According to ML-r²SCAN, V6RhIr (No. 99) has a universal anisotropy index of 0.260.

According to ML-r²SCAN, Ba3CoIrO6 (No. 2) has a universal anisotropy index of 0.63.

At the ML-r²SCAN level, BaYMgIn (F-43m) shows a universal anisotropy index of 1.36.

At the ML-r²SCAN level, InOsSbO6 (No. 102) shows a universal anisotropy index of 1.62.

At the ML-r²SCAN level, Ta2ZrInB (No. 123) shows a universal anisotropy index of 0.78.

According to ML-r²SCAN, W2S3 (No. 11) has a universal anisotropy index of 0.75.

According to ML-r²SCAN+rVV10, La3CrInS8 (No. 36) has a universal anisotropy index of 0.43.

According to ML-r²SCAN, Sr3Mn2N2 (I4/mmm) has a universal anisotropy index of 0.51.

According to ML-r²SCAN, AcAgW3S2O17 (P1) has a universal anisotropy index of 1.48.

At the ML-r²SCAN level, ZrAg3Sb2Pd (No. 139) shows a universal anisotropy index of 0.96.

According to ML-r²SCAN, Ca4Au2Al (No. 166) has a universal anisotropy index of 0.41.

According to ML-r²SCAN, Ra2HfSnO6 (No. 225) has a universal anisotropy index of 0.041.